# Machine-learning estimates for materials that may not exist

We ran ML-DD-RSH-CAM on F vacancy in Na3HfF7 (space group Cm) (remark: further charges may be stable) and found that its E(0/−1) - E_VBM is 9.3 eV.